Surrogate-model predictions for real and hypothetical materials (not simulated directly)

* cubic YPd$_3$(100)/scheelite-type ZrGeO$_4$(001) junction: ML-r²SCAN+rVV10 (remark: this method failed a lab check) work of interfacial separation 1.7 J m-2
* ScTi$_2$Al [Cmcm, orthorhombic]: ML-r²SCAN predicted bandgap 0.0 eV
* orthorhombic Sb$_2$S$_3$(101)/tetragonal CuGaSe$_2$(110) interface: ML-r²SCAN+rVV10 with HSE06 band edges valence band offset ΔE$_v$ (positive if lower in CuGaSe$_2$) -1.0 eV
* Fm-3m Mg2Ge(110) on P-421m AgYTe2(001): ML-r²SCAN+rVV10 with HSE06 band edges valence band offset ΔE$_v$ (positive if lower in AgYTe$_2$) 0.9 eV
* Cr$_2$BiMoO$_6$ [R3, rhombohedral]: ML-r²SCAN+U predicted bandgap 2.2 eV
* PdWTeS$_6$ [C2/c, monoclinic]: ML-r²SCAN average electron effective mass 0.9 m0
* orthorhombic LaGaO$_3$(100)/rhombohedral LiNbO$_3$(11$\bar{2}$0) interface: ML-r²SCAN+rVV10 with HSE06 band edges valence band offset ΔE$_v$ (positive if lower in LiNbO$_3$) 0.6 eV
* LiGaO$_2$(100)/Ni(111) interface: ML-r²SCAN+rVV10 with HSE06 band edges n-type barrier height 1.8 eV
* V$_6$TaNb$_5$ [Immm, orthorhombic]: ML-r²SCAN formation energy per atom 0.0 eV/atom
* Zr$_3$V$_4$Ge$_4$ [Immm, orthorhombic]: ML-r²SCAN, quasi-harmonic to first order r²SCAN orientation-averaged coefficient of linear thermal expansion at 300 K 9 ×10⁻⁶ K⁻¹
* Mg$_{0.5625}$Zn$_{0.4375}$S/In$_{0.0625}$Al$_{0.25}$Ga$_{0.6875}$As interface on a (001) GaAs substrate: ML-HSE06 with spin–orbit coupling (remark: this method failed a lab check) valence band offset ΔE$_v$ (positive if lower in In$_{0.0625}$Al$_{0.25}$Ga$_{0.6875}$As) -2.0 eV
* cubic Mg$_2$Ge(110) covered by hexagonal Ti(10$\bar{1}$0): ML-r²SCAN+rVV10 with HSE06 band edges (remark: this method failed a lab check) n-type barrier height 0.1 eV
* Zr$_4$Mn$_7$Sn$_2$As$_3$Pd$_6$ [R3, rhombohedral]: ML-r²SCAN bulk modulus 116 GPa
* Fm-3m TbTe(100) on I23 Bi12SiO20(100): ML-r²SCAN+rVV10 with HSE06 band edges (remark: this method failed a lab check; 4f levels left out) n-type barrier height 0.3 eV
* CsClO$_4$ [F$\bar{4}$3m, cubic]: ML-r²SCAN (remark: without LO-TO splitting) highest-frequency Γ mode without LO–TO splitting 1103 cm-1
* amorphous Al$_2$O$_3$ with a crystalline SnV metal gate, interfacial oxygen 4.5 nm⁻²: ML-r²SCAN (remark: a learned potential made the glass; this method failed a lab check) effective gate work function φ$_m$,eff 4.5 eV
* Mn$_3$Co$_6$Si$_8$B [P$\bar{4}$m2, tetragonal]: ML-r²SCAN (remark: without LO-TO splitting) highest-frequency Γ mode without LO–TO splitting 604 cm-1
* YF$_3$(001)/Cu(001) interface: ML-r²SCAN+rVV10 with HSE06 band edges n-type barrier height 4.2 eV
* chalcopyrite MgSiSb$_2$, neutral Va$_\text{Sb}$, Sb-rich chemical potentials: ML-r²SCAN E$_{form}$ 2.3 eV
* Ag [P6$_3$/mmc, hexagonal], Ta in dilute solid solution: ML-r²SCAN enthalpy of dissolution of the solute from its elemental form 2.2 eV
* La$_2$NiGeB$_4$ (110) surface [Cmcm, orthorhombic]: an ML model of the study of adsorption in HSE06+D4 (starting from r²SCAN's structures) sulfur adsorption energy E$_{ads}$ at the HSE06-D4 level -2.8 eV
* AlZr$_3$P$_4$ [Pm$\bar{3}$m, cubic], (Al_Zr + Zr_Al) defect complex, charge: 0: ML-r²SCAN antisite pair formation energy (nearby sites) 0.6 eV
* a-Al$_{13.7}$Nb$_{8.2}$Hf$_{7.2}$Si$_{5.1}$O$_{65.8}$: ML-r²SCAN+rVV10 (remark: a learned potential made the glass) density 4.8 g cm⁻³
* CrFe$_3$CoSnRu$_2$ [P4/mmm, tetragonal]: ML-r²SCAN plasma frequency 3.3 eV